Estimates only: a machine-learned model predicted what each named method would give, and no value below is a calculation or measurement. Some random noise has been added.

Based on ML-HSE06, the binding energy (separated minus paired, all defects neutral) for a pair of adjacent defects in zinc-blende AlAs comprising Fe on the Al sublattice and O on the As sublattice is estimated at about 0.1 eV.
Result for a single N interstitial with Si occupying one Te site as its nearest neighbour in ZnTe (F-43m), ML-HSE06 level, neutral binding energy (referenced to the two isolated neutral defects, positive if pairing is favoured): 3.1 eV.
Within the ML-HSE06 approximation, the pair binding energy for an extra Zr atom between lattice sites adjacent to one Pd atom in an interstitial position in SiO2 (remark: all defects neutral) takes the value 3.07 eV.
The ML-HSE06 result for the pair binding energy of the nearest-neighbour configuration of O substituting for As and the Pt_i defect in zinc-blende BAs (remark: all defects neutral) is 3.10 eV.
The ML-HSE06 value of the neutral-pair binding energy for zircon, ZrSiO4 containing one N atom in place of a host O atom and Y occupying one Si site as nearest neighbours is 1.2 eV.
The ML-HSE06 binding energy (drop in energy from two distant neutral defects to one neutral pair) for AlAs with Sc at a site normally held by Al sitting right next to one O atom in an interstitial position is 0.81 eV.
If ML-HSE06 is used for an interstitial Na atom in the first coordination shell of Se substituting for O in quartz-type GeO2, the resulting pair dissociation energy (energy needed to split the neutral pair into isolated neutral defects) is about -0.1 eV.
Here the pair binding energy (neutral charge states, negative if unbound) for rutile SnO2 with one Al atom in an interstitial position sitting right next to interstitial Ag is given by ML-HSE06 as 0.4 eV.
The entry for the nearest-neighbour configuration of an interstitial Ti atom and Cr at a site normally held by Zn in ZnSe (F-43m) (remark: all defects neutral) records the ML-HSE06 defect-pair binding energy as 2.36 eV.
The ML-HSE06 value of the complex binding energy (sum of the two neutral formation energies minus that of the neutral pair) for Si substituting for Ge and Na at an interstitial site in adjacent positions in the quartz-type GeO2 lattice is 0.9 eV.
In the ML-HSE06 description of the 1NN complex of Sb occupying one O site with F at an interstitial site in Si2N2O, the neutral-pair binding energy is 1.94 eV.
ML-HSE06 binding energy for Au substituting for Si with O at an interstitial site as its nearest neighbour in 4H-SiC (remark: all defects neutral): about 1.5 eV.
Using ML-HSE06, we find that the defect-pair binding energy (all species neutral, positive for attraction) for the first-neighbour pair formed by a single Fe interstitial and Sn on the Zr sublattice in ZrSiO4 (I41/amd) is 1.0 eV.
The neutral complex binding energy that ML-HSE06 assigns to substitutional Bi on the Zr site immediately neighbouring the Zr monovacancy in ZrSiO4 (I41/amd) is 3.9 eV.
The pairwise binding energy for the nearest-neighbour configuration of the Li_i defect and one Fe atom in an interstitial position in zinc-blende GaAs (remark: all defects neutral), according to ML-HSE06, is about 0.8 eV.
Note that the ML-HSE06 neutral-state binding energy for W substituting for Ga and Na occupying one Ga site on neighbouring sites in GaP is 0.82 eV.
ML-HSE06 | the nearest-neighbour pair of an interstitial Cr atom and Fe at an interstitial site in cuprite Cu2O | pair stabilization energy (energy saved by combining two neutral defects into a neutral complex) | 3.37 eV
The ML-HSE06 number for the binding energy (neutral pair relative to its separate neutral parts, positive if bound) of a single Ba atom replacing Ga with one Pt atom in an interstitial position as its nearest neighbour in zinc-blende GaSb is 1.64 eV.
